Throughout this document, values are a machine-learned model's estimates of what the named functional would produce, not calculations or measurements. Some random noise has been added.

Next is a pair of adjacent defects in monolayer MoTe2 comprising an added Zn atom on top of the layer and Bi occupying one Mo site, where ML-predicted HSE06 puts the pairing energy (isolated neutral defects minus neutral pair, positive if bound) at 2.0 eV.
This section concerns an empty Zr lattice site in ZrO2 after capturing the Pt interstitial, whose binding energy (separated minus paired, all defects neutral) in ML-predicted HSE06 is 8.9 eV.
Note on F occupying one O site adjacent to a single O vacancy in rock-salt MgO: pair binding strength (energy by which the neutral pair lies below its separate neutral constituents) with ML-predicted HSE06 is about 0.6 eV.
ML-predicted HSE06 predicts the binding energy (cost of moving the two defects far apart, all species neutral) for the C_O substitutional defect immediately neighbouring Na at an interstitial site in wurtzite ZnO to be 1.5 eV.
For a pair of adjacent defects in tetragonal SrTiO3 comprising an extra Ni atom between lattice sites and the P-on-Ti substitution, ML-predicted HSE06 gives the binding energy (cost of moving the two defects far apart, all species neutral) as 1.7 eV.
For reference, the ML-predicted HSE06 neutral-state binding energy for a complex of As on the O sublattice and the Li_i defect at nearest-neighbour separation in rutile GeO2 is about 1.8 eV.
